Estimates for ideal, clean interfaces

Na2O (110) (Fm-3m) on top of LaGaO3 (001) (Pnma) by ML-predicted r2SCAN+rVV10 → work of separation 1.7 J/m²